Estimated by a model fitted to DFT

{"formula": "P4/nmm CaHBr(001) on P43212 SiO2(001)", "xc": "ML-predicted r2SCAN+rVV10", "work of separation [J/m²]": 0.61}
{"formula": "fluorite-structured NiSi2 (110)–Pt (111) interface", "xc": "ML-predicted r2SCAN+rVV10", "remark": "this method has passed no lab check, and failed one on pairs that react", "work of separation [J/m²]": 4.19}
{"formula": "orthorhombic TiSi (110) grown on cubic PdGa (100)", "xc": "ML-predicted r2SCAN+rVV10", "work of separation [J/m²]": 2.39}
{"formula": "hexagonal WC (10-10) grown on rhombohedral RbDyS2 (10-11)", "xc": "ML-predicted r2SCAN+rVV10", "remark": "this method failed a lab check: work of separation", "work of separation [J/m²]": 0.83}
{"formula": "tetragonal Ti2N (210) grown on cubic Yb (110)", "xc": "ML-predicted r2SCAN+rVV10", "work of separation [J/m²]": 1.7}
{"formula": "orthorhombic NbB (001) grown on tetragonal WB (001)", "xc": "ML-predicted r2SCAN+rVV10", "work of separation [J/m²]": 4.4}
{"formula": "Pm-3m ThRh3(111) on P63/mmc InGaO3(0001)", "xc": "ML-predicted r2SCAN+rVV10", "remark": "this method failed a lab check: work of separation", "work of separation [J/m²]": 2.47}
{"formula": "tetragonal Sr2TiO4 (001) grown on cubic FeS2 (100)", "xc": "ML-predicted r2SCAN+rVV10", "work of separation [J/m²]": 0.73}
{"formula": "hexagonal Sm (0001) grown on cubic ScB12 (111)", "xc": "ML-predicted r2SCAN+rVV10", "work of separation [J/m²]": 4.47}
{"formula": "cubic TmMg (110) grown on cubic Ag (111)", "xc": "ML-predicted r2SCAN+rVV10", "work of separation [J/m²]": 2.36}
{"formula": "tugarinovite-structured MoO2 (010)–Pd (111) interface", "xc": "ML-predicted r2SCAN+rVV10", "remark": "this method has passed no lab check, and failed one on pairs that react", "work of separation [J/m²]": 1.31}
{"formula": "hexagonal Ti2AlN (0001) grown on tetragonal CoPt (100)", "xc": "ML-predicted r2SCAN+rVV10", "work of separation [J/m²]": 5.66}
{"formula": "tetragonal HfSiO4 (101) grown on cubic K2O (110)", "xc": "ML-predicted r2SCAN+rVV10", "work of separation [J/m²]": 2.47}
{"formula": "R-3 CaSnF6(01-12) on Pnma SrCaSn(001)", "xc": "ML-predicted r2SCAN+rVV10", "work of separation [J/m²]": 1.78}
{"formula": "Pm-3m Pd3Sn(100) on Cmcm Sr3Sn2O7(100)", "xc": "ML-predicted r2SCAN+rVV10", "remark": "this method failed a lab check: work of separation", "work of separation [J/m²]": 1.06}
{"formula": "tetragonal BaAu2O4 (100) grown on orthorhombic Cu2HgSiS4 (110)", "xc": "ML-predicted r2SCAN+rVV10", "work of separation [J/m²]": 1.33}
{"formula": "cubic LaMg2 (111) grown on cubic CuI (110)", "xc": "ML-predicted r2SCAN+rVV10", "remark": "this method failed a lab check: work of separation", "work of separation [J/m²]": 1.39}
{"formula": "tetragonal BaSe3 (100) grown on cubic CdSe (111)A", "xc": "ML-predicted r2SCAN+rVV10", "work of separation [J/m²]": 0.85}
{"formula": "tetragonal MgSiAs2 (100) grown on tetragonal ZnGeAs2 (100)", "xc": "ML-predicted r2SCAN+rVV10", "work of separation [J/m²]": 2.09}
{"formula": "hexagonal WC (10-10) grown on orthorhombic InPO4 (112)", "xc": "ML-predicted r2SCAN+rVV10", "remark": "this method failed a lab check: work of separation", "work of separation [J/m²]": 1.23}
{"formula": "Sr-terminated orthorhombic perovskite-structured SrHfO3 (101)–TiN (001) interface", "xc": "ML-predicted r2SCAN+rVV10", "remark": "this method failed a lab check: a work of adhesion's change between two substrates", "work of separation [J/m²]": 1.05}
{"formula": "hexagonal AlB2 (10-12) grown on tetragonal Sr2ZnN2 (001)", "xc": "ML-predicted r2SCAN+rVV10", "remark": "this method failed a lab check: work of separation", "work of separation [J/m²]": 1.55}
{"formula": "Fm-3m TiN(100) on Fm-3m ZrN(100)", "xc": "ML-predicted r2SCAN+rVV10", "work of separation [J/m²]": 1.3}
{"formula": "cubic Ag (100) grown on tetragonal Hf2Si (211)", "xc": "ML-predicted r2SCAN+rVV10", "work of separation [J/m²]": 2.68}